# Surrogate-model predictions for materials that may not exist (not first-principles results)

We ran ML-DFT-r2SCAN on O5Sc2Te (#62) (300 K) and found that its lattice thermal conductivity κ_pure of isotopically pure material is 3.8 W/(m K).